To the reader: each result here is what a machine-learned model estimates the named functional would give, not a calculation or measurement. Some random noise has been added.

For a system consisting of the defect in Si (Fd-3m) made by adding an interstitial Pt atom to a vacant site bordered by four As in substitutional positions, the surrogate HSE06 incremental binding energy (separate cluster and interstitial minus the combined complex, all neutral) is 2.36 eV.
For a defect pair in SiGe (F-43m) with a single Cu atom replacing Si next to the As_Si substitutional defect (remark: all defects neutral), the surrogate HSE06 pairwise binding energy is about 1.4 eV.
The surrogate HSE06 data give the interstitial-to-cluster binding energy for a complex of one vacancy and four Be on adjoining lattice sites in silicon with a single Li interstitial attached (remark: all defects neutral) as 1.5 eV.
In surrogate HSE06, the binding energy (energy released when two neutral defects form a neutral pair) associated with the Ag_Ge substitutional defect and W at a site normally held by Ge side by side in SiGe (F-43m) is 0.3 eV.
We consider a dopant-vacancy complex of composition Bi2V in Ge after capturing an extra Ag atom between lattice sites, for which the surrogate HSE06 trapping energy (energy released when the neutral cluster binds one more neutral interstitial) is 2.44 eV.
Turning to the first-neighbour pair formed by Cu at an interstitial site and an interstitial Cl atom in silicon, the surrogate HSE06 pair binding energy (energy of the isolated neutral defects minus that of the neutral pair) amounts to -0.4 eV.
The capture energy (drop in energy on adding one neutral interstitial to the neutral cluster) for germanium containing interstitial Al attached to a vacancy with four B on neighbouring lattice sites, according to surrogate HSE06, is about 5.4 eV.
Entry for vanadium at an interstitial site held at a vacancy decorated with two Be on adjacent substitutional sites in silicon: surrogate HSE06 trapping energy (energy released when the neutral cluster binds one more neutral interstitial) = 2.1 eV.
The value we adopt for the surrogate HSE06 incremental binding energy (separate cluster and interstitial minus the combined complex, all neutral) of the S3V complex in Si (Fd-3m) with the Cu_i defect attached is 2.0 eV.
Within surrogate HSE06, the neutral-pair binding energy for the 1NN complex of an extra N atom between lattice sites with the vanadium-on-Ge substitution in germanium comes to 3.2 eV.
Evaluating the neutral-state binding energy for a single Al interstitial and Au at an interstitial site in adjacent positions in the SiGe lattice with surrogate HSE06 gives 1.22 eV.
Density functional theory with surrogate HSE06 puts the interstitial trapping energy (energy before capture minus energy after, neutral charge states throughout) for an extra Mn atom between lattice sites attached to a vacancy decorated with one Al on adjacent substitutional sites in Ge (Fd-3m) at about 2.7 eV.
